Properties predicted by machine learning.

Calculations on Cu$_{7}$GaGePd$_{7}$ (P$\bar{3}$1m) with ML-DFT (r2SCAN) yield a cohesion energy of 4.17 eV/atom.
Calculations on C$_{4}$Nb$_{4}$Ta (I4/m) with ML-DFT (r2SCAN) yield a cohesion energy of 7.71 eV/atom.
Calculations on Ba$_{3}$Ge$_{2}$Ni$_{2}$ (Immm) with ML-DFT (r2SCAN) yield a cohesion energy of 3.72 eV/atom.
With ML-DFT (r2SCAN), we obtain for CuCaAsO4 (P4/nmm) a cohesion energy of 4.65 eV/atom.